Estimates, from a fitted model

DyGa3Cl12 [P3112], ML-estimated out-of-plane lattice constant: 10.2 angstroms (RT)